Rough figures, taken from calculations and perturbed at random.

In this work, the energy change on moving the impurity from the main interface site to the N site in the bulk of AlN for phosphorus occupying the nitrogen site at the boundary between the AlN layer and the underlying GaN(0001) (2.85 x 10^14 cm^-2) at the approximate DFT (r2SCAN) level is 1.5 eV.
The predicted conduction-band edge of Si0.375Ge0.53125Sn0.09375 above that of Ge for the germanium/Si0.375Ge0.53125Sn0.09375 heterojunction, (110) orientation, at the in-plane lattice constant of Ge, using approximate HSE06 with spin–orbit coupling, is 0.06 eV.
Estimated electron Schottky barrier for Pmmn Cu3Sn(100) on Fddd RuAl2(001) (remark: this method failed a lab check: a barrier's change between two metals on one substrate) (approximate r2SCAN+rVV10 with HSE06 band edges): 0.8 eV.
In approximate DFT (r2SCAN), the W_sep (unrelaxed) associated with largely disordered Sc3Al on amorphous HfO2 with 2 O/nm² between them (remark: a learned potential made the glass) is about 3.64 J/m^2.
Here the ΔE_m for 3D migration for Se migration by the vacancy mechanism in ZnTe (F-43m, zinc-blende, on Te's site, paired with a vacancy of Te, charge 0) is given by approximate hybrid DFT (HSE06) as 1.93 eV.
Evaluating the (+/0) defect level above the top of the valence band for Ti replacing Al paired with Mg replacing Al in alpha-aluminum oxide (R-3c, no. 167) with approximate hybrid DFT (HSE06) gives 0.75 eV.
This section concerns C_Ge or C_Si at the Si0.75Ge0.25/Si(110) interface (1.19 x 10^14 cm^-2) (remark: the alloy is an ordered stand-in), whose interface segregation energy E_seg with respect to bulk Si in approximate hybrid DFT (HSE06) is -0.04 eV.
Our approximate r2SCAN+rVV10 estimate of the W_sep for nickel diantimonide (010) [Pnnm] on a CZTS(001) [I-4] substrate (remark: this method failed a lab check: work of separation) is about 1.08 J/m^2.
Here the binding energy (isolated defects minus complex) for (V_Mg-V_Mg)[2−] from V_Mg[−] + V_Mg[−] for a Mg vacancy paired with a Mg vacancy in rock salt magnesium oxide is given by approximate PBE0 as 0.8 eV.
Q: What is the approximate hybrid DFT (HSE06) binding energy (isolated defects minus complex) for neutral defects for an interstitial H atom paired with Mg replacing Hf in monoclinic hafnia? A: 4.6 eV.
If you need the solute-vacancy binding energy (positive when binding is favorable) for diffusion of the W_Al-V_Al complex in fcc aluminum (Fm-3m, no. 225), approximate DFT (r2SCAN) gives about 0.03 eV.
